Machine-learning estimates, not calculations

We ran ML-HSE06 hybrid DFT on niobium on the gallium site paired with manganese on the gallium site in alpha-gallium nitride and found that its Eb ((Mn_{Ga}–Nb_{Ga})•• formed from Mn_{Ga}× + Nb_{Ga}••, isolated defects minus complex) is 0.34 eV.
We ran ML-estimated HSE06 hybrid DFT on scandium on the zinc site paired with barium on the zinc site in zinc-blende ZnS (space group F-43m) and found that its Eb ((Ba_{Zn}–Sc_{Zn})′ formed from Ba_{Zn}× + Sc_{Zn}′, isolated defects minus complex) is 0.12 eV.
When iron on the gallium site paired with arsenic on the oxygen site in monoclinic gallium oxide is calculated with surrogate HSE06 hybrid DFT, the Eb ((As_{O}–Fe_{Ga})•••••• formed from As_{O}••••• + Fe_{Ga}•, isolated defects minus complex) is 0.19 eV.
When sodium on the aluminum site paired with sodium on the aluminum site in wurtzite aluminum nitride is calculated with ML-estimated HSE06 hybrid DFT, the Eb ((Na_{Al}–Na_{Al})• formed from Na_{Al}× + Na_{Al}•, isolated defects minus complex) is 0.97 eV.
We ran ML-HSE06 hybrid DFT on Cu on Ti's site next to interstitial K in rutile TiO2 (space group P42/mnm) and found that its Eb ((Cu_{Ti}–K_{i})× formed from Cu_{Ti}′ + K_{i}•, isolated defects minus complex) is 0.41 eV.
We ran estimated HSE06 hybrid DFT on silicon on the indium site paired with magnesium on the indium site in InGaZnO4 (IGZO) (space group P2/m) (chemically ordered alloy) and found that its Eb ((Mg_{In}–Si_{In})• formed from Mg_{In}× + Si_{In}•, isolated defects minus complex) is 0.32 eV.
We ran ML-estimated HSE06 hybrid DFT on a scandium-site vacancy paired with selenium on the oxygen site in bixbyite scandium oxide and found that its Eb (n-type limit, EF = Ec, isolated defects minus complex) is 1.29 eV.
When Sn on Ge's site next to interstitial vanadium (V, which isn't a vacancy) in alpha-quartz GeO2 (space group P3121) is calculated with ML-HSE06 hybrid DFT, the Eb ((Sn_{Ge}–vanadium_{i})′ formed from Sn_{Ge}× + vanadium_{i}′, isolated defects minus complex) is 1 eV.